Values estimated by a neural network for known or invented materials (not calculations):

According to ML-r2SCAN+rVV10, 60SiO2-13.8Sc2O3-11.2Al2O3-15TiO2 glass (mol%) (remark: a learned potential made the glass) has a Young's modulus of 87 GPa.
According to ML-r2SCAN, amorphous Zr57Ge43 oxide (remark: a learned potential made the glass) has a dielectric constant κ (static) of 15.2.